| formula | symmetry | case | theory | remark | result |
|---|---|---|---|---|---|
| GeMoSe4 | No. 35 | - | ML-r2SCAN+rVV10 and r2SCAN | - | highest polar longitudinal optical phonon frequency 340 cm-1 |
| LaZr2PtB | Imma | - | ML-DFT (r2SCAN) | - | lowest-energy plasmon 13 eV |
| CaMg2PN | No. 123 | - | ML-DFT (r2SCAN) | - | stiffness coefficient c33 191 GPa |
| wurtzite-stannite Cu2HgSiSe4 | - | Mg_Cu | ML-hybrid DFT (HSE06) | further charges may be stable | transition level ε(0/+) measured down from the CBM 0.0 eV |